Machine-learning estimates, not calculations

| Crystal | Space group | System | Functional | Remark | Result |
|---|---|---|---|---|---|
| polar orthorhombic hafnia | - | Pd hopping between interstitial positions, +1 charge state | estimated hybrid DFT (HSE06) | - | migration barrier 1.76 eV |
| 4H-silicon carbide | - | S$_{\mathrm{C}}$–S$_{\mathrm{Si}}$ center | surrogate hybrid DFT (HSE06) | shallow levels aren't counted | (+/0) defect level above the top of the valence band 2.63 eV |
| HfZrO4 | Pc | Te on O's site next to interstitial Li, an ordered alloy | ML-hybrid DFT (HSE06) | shallow levels aren't counted | (+/−) defect level above the top of the valence band 5.02 eV |